Estimated by a model fitted to DFT

With estimated DFT (r2SCAN), we obtain for Cuᵢ migration in 4H-carborundum (neutral) a migration barrier of 1.28 eV.

With ML-estimated DFT (r2SCAN), we obtain for Brᵢ migration in bulk 2H-tungsten(IV) selenide (+1 charge state) a migration barrier of 0.98 eV.

Calculations on B migration by the interstitial mechanism in LiTaO3 (R3c) (rhombohedral, charge -1) with ML-hybrid DFT (HSE06) yield a migration barrier of 1.44 eV.

With estimated DFT (r2SCAN), we obtain for vacancy-mediated Zr diffusion on the Au sublattice in gold a migration barrier of 1.21 eV.

With ML-predicted DFT (r2SCAN), we obtain for Sn migration by the interstitial mechanism in ZnTe (F-43m) (zinc-blende, charge -2) a migration barrier of 0.85 eV.

With estimated DFT (r2SCAN), we obtain for Pt migration by the interstitial mechanism in TiO2 (P42/mnm) (rutile, charge 0) a migration barrier of 1.11 eV.

With ML-DFT (r2SCAN), we obtain for Feᵢ migration in monoclinic hafnium dioxide (+4 charge state) a migration barrier of 2.88 eV.

With ML-estimated hybrid DFT (HSE06), we obtain for vacancy-mediated Na diffusion on the Ga sublattice in gallium(III) nitride (-5 charge state) a migration barrier of 2.29 eV.